Surrogate-model predictions

When P on the Al sublattice and one O atom in an interstitial position side by side in α-Al2O3 is calculated with ML-predicted HSE06 (remark: shallow levels aren't counted), the transition level for +2/0 relative to the VBM is 2.93 eV.

When one K atom in an interstitial position with the O-on-N substitution as its nearest neighbour in wurtzite AlN is calculated with surrogate HSE06 (remark: shallow levels aren't counted), the transition level above valence band (+2/0) is 4.15 eV.

When Sr in place of one Ga atom beside C substituting for Ga in wurtzite GaN is calculated with ML-estimated HSE06 (remark: shallow levels aren't counted), the E(+1/0) − E_VBM is 0.84 eV.

We ran ML-predicted HSE06 on B on C's site next to Pd on Si's site in 3C-SiC (remark: shallow levels aren't counted) and found that its ε(+1/0) referenced to the valence band edge is 0.62 eV.